Machine-learning estimates, not calculations

Crystal & Functional & Work of separation [J/m²] \\
\hline
Im-3m Nb(110) on Fd-3m LuRh2(100) & ML-r²SCAN+rVV10 & 4.2 \\